- 82.4SiO₂–10Al₂O₃–7.6B₂O₃ glass (mol%): ML-DFT (r2SCAN) (remark: a learned potential made the glass) static relative permittivity 4.11
- Mg₃WO₆ in R3, neutral O vacancy (V_O), under oxygen-rich conditions: ML-DFT (r2SCAN) formation enthalpy 6.22 eV
- Cs₃VS₄ in Pnma: ML-r2SCAN+rVV10 average LTC at 300 K excluding isotope scattering, from r2SCAN Boltzmann transport calculations 0.33 W/(m K)
- In0.25Ga0.75As/In0.9375Ga0.0625As0.125P0.875 on AlAs0.5625Sb0.4375(001): ML-HSE06 + spin-orbit coupling (remark: this method failed a lab check) barrier height for holes going from In₀.₂₅Ga₀.₇₅As to In₀.₉₃₇₅Ga₀.₀₆₂₅As₀.₁₂₅P₀.₈₇₅ 0.44 eV
- MoPt₂ in I4/mmm, neutral Pt vacancy (V_Pt), under platinum-rich conditions: ML-DFT (r2SCAN) formation enthalpy 2.02 eV
- ordered In₀.₇₅Al₀.₂₅As in P-43m, As-site Ca (Ca_As), growth conditions most conducive to defect formation: ML-r2SCAN+rVV10 with HSE06 band edges (remark: further charges may be stable) formation energy with the Fermi level at midgap 2.64 eV
- Fr4BaSeBr4 in I4/m: ML-hybrid DFT (HSE06) formation energy from the elements -1.84 eV per atom
- Ba₆Cd₂As₂Te₅ in R-3m, neutral Te vacancy (V_Te), under tellurium-rich conditions: ML-r2SCAN+rVV10 formation enthalpy 4.12 eV
- As₂TeSe₂ in P2₁/c: ML-r2SCAN+rVV10 rigidity modulus 12.7 GPa
- Cu (111) on top of bixbyite-type Sc₂O₃ (110): ML-r2SCAN+rVV10 with HSE06 band edges ΦBn 2.40 eV
- LaCu11Si in C2/m: ML-DFT (r2SCAN) estimated bandgap energy 0.00 eV
- Si₁₅Ge₄H₂₄AuC₁₄ in P2/c: ML-r2SCAN+rVV10 effective mass of a hole (m*h) 2.24 m_e